# Learned estimates of DFT results for known or invented materials

| compound | symmetry | method | result |
|---|---|---|---|
| triclinic C22H26Br2Nb2O2 | P-1, triclinic | ML-r2SCAN + SOC | spin splitting of the valence band 0.00 meV |
| orthorhombic HgLiRbTe2 | Cmme, orthorhombic | ML-r2SCAN+rVV10 | effective mass of electrons along the crystallographic c axis 0.38 m_e |
| monoclinic Ga3Lu2Li5H40N20 | P21/c, monoclinic | ML-r2SCAN+rVV10 shifted to the HSE06 gap | refractive-index anisotropy at 589 nm 0.0216 |
| Nb2Co2Ga | Immm | ML-DFT-r2SCAN | imaginary permittivity ε″ at 633 nm 26.2 |